Machine-learning estimates for possibly hypothetical materials.

ML-r2SCAN run on BaNb/HfSiO4 (remark: a learned potential made the glass; this method failed a lab check) finished: eWF = 3.6 eV
ML-r2SCAN run on Sr2Zn4Ga [P2_1/m] finished: formation enthalpy = -0.3 eV/atom
ML-HSE06 run on germanium(IV) sulfide [P2_1/c], Al on the Ge site (remark: further charges may be stable) finished: transition level ε(0/+) measured from the VBM = 0.4 eV
ML-r2SCAN run on crystalline NbTlC2/HfSiO4 (remark: a learned potential made the glass) finished: work of separation W_sep without relaxation = 0.7 J/m²
ML-r²SCAN+rVV10 run on amorphous Si0.49Mg0.3Y0.17B0.04Ox (remark: a learned potential made the glass) finished: energy of formation ΔE_f = -3.1 eV/atom
ML-HSE06 + spin-orbit coupling run on In0.6875Ga0.3125As0.8125P0.1875/In0.4375Al0.3125Ga0.25As, coherently strained to (001)-oriented InAs (remark: this method failed a lab check) finished: conduction band lineup (In0.4375Al0.3125Ga0.25As measured from In0.6875Ga0.3125As0.8125P0.1875) = 0.3 eV
ML-HSE06 run on BaCa4V4ZnIn2O19 [P2_1/c] finished: high-frequency dielectric constant ε_∞ = 3.6
ML-r²SCAN with HSE06's shift run on amorphous Ge44Pt35Ti21 oxide (remark: a learned potential made the glass; this method failed a lab check) finished: predicted Tauc gap = 4.1 eV
ML-r²SCAN+rVV10 with HSE06 band edges run on P42/mnm CoF2(100) on Fm-3m CeO2(110) finished: valence band lineup (CoF2 measured from CeO2) = 0.0 eV
ML-HSE06 + spin-orbit coupling run on Ge/Al0.25Ga0.75P on GaAs(001) (remark: this method failed a lab check) finished: conduction band lineup (Al0.25Ga0.75P measured from Ge) = -0.1 eV
ML-HSE06 run on Ba3Be7P5H5 [I-4] finished: high-frequency dielectric constant ε_∞ = 6.5
ML-r²SCAN+rVV10 run on BaSr2La6O12 [P1], (10-1)-oriented surface finished: ionisation energy = 4.1 eV
ML-r2SCAN run on Zr6In2Ru3Au6O30 [Cmcm], (010)-oriented surface, from the bulk band edges finished: ionisation energy = 6.3 eV
ML-HSE06 + spin-orbit coupling run on CdTe0.3125S0.6875/InAs, coherently strained to (001)-oriented InAs (remark: this method failed a lab check) finished: valence band lineup (CdS0.6875Te0.3125 measured from InAs) = -0.5 eV
ML-r2SCAN run on Y2In contact to ZnO(0001) finished: interfacial energy = -6.7 J/m²
ML-r2SCAN run on Ti7CrSn16WO51 [P2_1/m] finished: modulus of elasticity in shear = 104 GPa
ML-r²SCAN+rVV10 with HSE06 band edges run on AgMg(110) on β-YF3-structured YF3(001) finished: n-type Schottky barrier = 3.0 eV
ML-r²SCAN+rVV10 with HSE06 band edges run on AcBS3 [Pna2_1], Cl on the S site, growth conditions giving the lowest defect formation energy (remark: further charges may be stable) finished: E_form (E_F at midgap) = 0.9 eV
ML-r²SCAN+rVV10 run on InRhO3F5 [P-1] finished: hole mass = 14 m_e
ML-r²SCAN+rVV10 with HSE06 band edges run on P3121 Te(10-10) on Pm-3m SrZrO3(110) finished: valence band lineup (Te measured from SrZrO3) = 2.4 eV
ML-PBEsol run on LiCa2C6S2 [R3m] finished: formation enthalpy = -0.7 eV/atom
ML-r²SCAN+rVV10 run on InGa3P4 [P-43m], (110)-oriented surface finished: E_surf = 1.0 J/m²
ML-r2SCAN run on amorphous Ga–As–Te–Se (28 at.% Ga, 30 at.% As, 4 at.% Te and 38 at.% Se) (remark: a learned potential made the glass) finished: zero-frequency dielectric constant = 13
ML-r2SCAN run on In2Ni4HPdAu5 [P4/mmm] finished: room-temperature resistivity = 11 μΩ-cm
ML-r²SCAN+rVV10 run on gold(III) selenide [C2/c] finished: hole mass = 0.7 m_e
ML-r²SCAN+rVV10 with HSE06 band edges run on tetragonal BaTiO3(110) on a tetragonal CuGaSe2(101) substrate, coincidence cell 2 finished: valence band lineup (BaTiO3 measured from CuGaSe2) = -2.6 eV
ML-r2SCAN run on LaZrN2 [P63/mmc], neutral N vacancy, N-rich finished: formation energy E_f = 3.7 eV
ML-r²SCAN+rVV10 run on bilayer VNi2Te2 (remark: this method failed a lab check) finished: work of separation = 0.38 J/m²
ML-r²SCAN+rVV10 run on Sr2SnTe4 [P2_1/m] finished: incompressibility = 27 GPa
ML-r²SCAN with HSE06 band edges run on SrVO3 contact to GaN(0001) (remark: this method failed a lab check) finished: n-type Schottky barrier = 0.2 eV
ML-r2SCAN run on DyAl2C2 [P-3m1] finished: free-carrier plasma frequency = 4.8 eV
ML-r²SCAN+rVV10 run on Rh(111) on ZrO2(111) (baddeleyite type) (remark: this method failed a lab check) finished: work of separation = 1.5 J/m²